Estimated by a model fitted to DFT

[estimated HSE06] hafnon, HfSiO4, interstitial Cl beside a V_O vacancy: binding energy (positive if they attract) (v_O(-1) + Cl_i(-1) → v_O–Cl_i(-2)) = 1.26 eV